Q: What does ML-DFT (r2SCAN) give for rhombohedral KScO2 [R-3m, rhombohedral]?
A: The static dielectric constant ε0 is 15.1.

Q: What does ML-DFT (r2SCAN) give for YAgOSe [P4/nmm]?
A: The static dielectric constant ε0 is 22.4.

Task: estimate the ML-r2SCAN+rVV10 result for hexagonal BeAs2Se2S2 [P63mc, hexagonal].
Answer: static dielectric constant ε0 52.7

Q: What does ML-r2SCAN and HSE06 give for BaCuF4 [I4/mcm]?
A: The static dielectric constant ε0 is 7.3.